Surrogate-model predictions

## film of Fm3̄m Ir (111) on I4/mcm Fe₂B (101)
ML-predicted r²SCAN+rVV10 results
work of separation: 4.8 J/m²

## film of Cmcm InI (001) on I4̄2m Cu₂ZnGeS₄ (110)
ML-predicted r²SCAN+rVV10 results
work of separation: 0.5 J/m²